These calculated values have been blurred a little, so none is exact.

Approximate r2SCAN+rVV10 with HSE06 band edges puts the valence-band edge of BiClTe above that of MoSi$_2$N$_4$ for a MoSi$_2$N$_4$/BiClTe heterobilayer (remark: this method failed a lab check: barrier for holes) at -0.15 eV.
What does approximate HSE06 give for the metastable (-3/-4) defect level above the top of the valence band of the vacancy–Sr complex ($\mathrm{V_{Al}}$–$\mathrm{Sr_{La}}$) in rhombohedral perovskite AlLaO$_3$? about 0.37 eV.
According to approximate r2SCAN (VASP, relaxed, k points: 4), the electron injection barrier shift for As for Ge in plane 1 (site 2, with 2 Ge and 2 Si as neighbours) at a contact of amorphous Ti0.50(Si,Ge)0.50 on Si0.5Ge0.5, sample 7 equals -0.3 eV.
For the unrelaxed work of separation W$_{sep}$ of the TaN(110)/MoSi$_2$N$_4$ monolayer junction, approximate r2SCAN+rVV10 yields about 1.33 J m⁻².
Going by approximate r2SCAN, the binding energy E$_b$ for ($\mathrm{Sn_{Ga}}$–$\mathrm{O_{i}}$)$^{-1}$ formed from $\mathrm{Sn_{Ga}}^{+1}$ + $\mathrm{O_{i}}^{-2}$ (isolated defects minus complex) for Sn on Ga's site next to interstitial O in β-Ga2O3 (C2/m) should be about 1.12 eV.
In approximate HSE06, the binding energy E$_b$ for neutral pair from neutral constituents (isolated defects minus complex) associated with Sc on Zr's site next to Y on Zr's site in monoclinic ZrO2 (P21/c) (remark: the host may rearrange around Sc_Zr–Y_Zr(0)) is about 1.7 eV.
Note on Pt hopping between interstitial positions in zinc-blende ZnTe (F-43m, q=0): migration barrier in all three dimensions with approximate r2SCAN is 0.1 eV.
The migration barrier in all three dimensions that approximate r2SCAN assigns to vanadium hopping between interstitial positions in 3C-SiC (F-43m, q=+2, unpaired electrons: 3) (remark: If the spin changes on the way, to 1 unpaired electrons, the barrier in r2SCAN could be as low as 2.49 eV; If the spin changes on the way, to 1 unpaired electrons, the barrier in HSE06 could be as low as 2.58 eV) is about 2.9 eV.
This section concerns a PtSTe/MoSe$_2$ heterobilayer, whose conduction-band edge of PtSTe above that of MoSe$_2$ in approximate r2SCAN+rVV10 with HSE06 band edges is -0.3 eV.
In the case of a HfSSe/WTeSe heterobilayer (remark: this method failed a lab check: barrier for holes), the valence-band edge of WTeSe above that of HfSSe from approximate r2SCAN+rVV10 with HSE06 band edges is about 0.55 eV.
The approximate HSE06 value of the (0/-1) defect level above the top of the valence band for the vacancy–vacancy complex ($\mathrm{V_{Sr}}$–$\mathrm{V_{Sr}}$) in tetragonal TiSrO$_3$ (I4/mcm) (remark: sensitive to the host's soft mode; the perfect host can distort, which the reference lacks; the host may rearrange around v_Sr–v_Sr(0); the host may rearrange around v_Sr–v_Sr(-1)) is about 0.8 eV.
